Estimated by a model fitted to DFT

CoGa(110) with a CrB(010) overlayer; ML-predicted r²SCAN+rVV10; W$_{sep}$: 4.09 J m-2
t-HfO$_2$(100) with a Nb$_3$Sn(110) overlayer; ML-predicted r²SCAN+rVV10 (remark: this method failed a lab check: work of separation); W$_{sep}$: 2.45 J m-2
TiRe(110) with a LaRh(010) overlayer; ML-predicted r²SCAN+rVV10; W$_{sep}$: 2.83 J m-2
Cu$_2$GeSe$_3$(010) with a Cu$_3$VS$_4$(110) overlayer; ML-predicted r²SCAN+rVV10; W$_{sep}$: 0.74 J m-2
P6/mmm AlB2(0001) on P2/c ScNbO4(110); ML-predicted r²SCAN+rVV10 (remark: this method failed a lab check: work of separation); W$_{sep}$: 1.13 J m-2
R-3c Ni3C(01-12) on Pnma GdAlO3(110); ML-predicted r²SCAN+rVV10 (remark: this method failed a lab check: work of separation); W$_{sep}$: 1.85 J m-2
Zr$_3$Te(110) with a Nb$_3$Sn(100) overlayer; ML-predicted r²SCAN+rVV10; W$_{sep}$: 3.61 J m-2
cubic C(111) with a BaMg$_2$As$_2$(0001) overlayer; ML-predicted r²SCAN+rVV10; W$_{sep}$: 1.52 J m-2
BaAg$_5$(10$\bar{1}$0) with a Hf(10$\bar{1}$1) overlayer; ML-predicted r²SCAN+rVV10; W$_{sep}$: 2.62 J m-2
NbAs$_2$(20$\bar{1}$) with a NiSi(001) overlayer; ML-predicted r²SCAN+rVV10; W$_{sep}$: 2.18 J m-2
GaO$_2$H(100) with a Mo$_5$Si$_3$(110) overlayer; ML-predicted r²SCAN+rVV10 (remark: this method failed a lab check: work of separation); W$_{sep}$: 1.28 J m-2
cubic PbTiO$_3$(110) with an YSi(010) overlayer; ML-predicted r²SCAN+rVV10 (remark: this method failed a lab check: work of separation); W$_{sep}$: 1.99 J m-2
KCl(100) with a Sr$_3$SnO(100) overlayer; ML-predicted r²SCAN+rVV10 (remark: this method failed a lab check: work of separation); W$_{sep}$: 0.34 J m-2
Ba$_2$NF(0001) with an In(110) overlayer; ML-predicted r²SCAN+rVV10 (remark: this method failed a lab check: work of separation); W$_{sep}$: 0.58 J m-2
RuTe$_2$(110) with a Na$_2$Se(110) overlayer; ML-predicted r²SCAN+rVV10; W$_{sep}$: 0.6 J m-2
NaInSe$_2$(10$\bar{1}$4) with a V$_3$Sb(110) overlayer; ML-predicted r²SCAN+rVV10 (remark: this method failed a lab check: work of separation); W$_{sep}$: 2.72 J m-2